Surrogate-model predictions

According to estimated HSE06, the (Pd_Si + Sc_Si) complex in diamond cubic silicon (remark: shallow levels aren't counted) has a trap depth Ec − Et (+1/0) of 0.63 eV.

According to surrogate HSE06, interstitial K next to interstitial Mn in cubic Y2O3 (Ia-3) (remark: shallow levels aren't counted) has a trap depth Ec − Et (+4/+3) of 4.28 eV.